| Crystal | Symmetry | System | Functional | Formation energy [eV] |
|---|---|---|---|---|
| AgCd₂GaSe₄ | I4̄2m | V_Ag×, μ_Ag at the Ag-rich limit | ML-r2SCAN | 0.90 |
| In₃Hf | Fm3̄m | V_Hf×, μ_Hf at the Hf-rich limit | ML-r2SCAN | 0.36 |
| SmNb₄S₈ | P6₃/mmc | V_Nb×, μ_Nb at the Nb-rich limit | ML-r2SCAN+rVV10 | 4.96 |
| NaCa₂Cl₅ | Cmcm | V_Cl×, μ_Cl at the Cl-rich limit | ML-r2SCAN | 4.78 |
| VNiP | P-62m | neutral V vacancy, V-rich | ML-r2SCAN | 1.56 |
| ordered Ge₀.₁₂₅Si₀.₈₇₅N | R3m | V_Si×, μ_Si at the Si-rich limit | ML-r2SCAN | 4.45 |
| LaTaN₂ | R3̄m | V_N×, μ_N at the N-rich limit | ML-r2SCAN | 3.21 |
| K₂SnSe₃ | Cmc2₁ | V_K×, μ_K at the K-rich limit | ML-r2SCAN+rVV10 | 3.69 |
| SrNd₃Ru₄O₁₂ | Pm | V_O×, μ_O at the O-rich limit | ML-r2SCAN | 4.18 |
| Li₂ZrMg | Fm3̄m | V_Li×, μ_Li at the Li-rich limit | ML-r2SCAN | 0.81 |
| Ba₂MnCrO₆ | P1̄ | V_Ba×, μ_Ba at the Ba-rich limit | ML-r2SCAN+U | 8.16 |
| Li₂CePuS₄ | P2/m | V_Pu×, μ_Pu at the Pu-rich limit | ML-r2SCAN | 4.43 |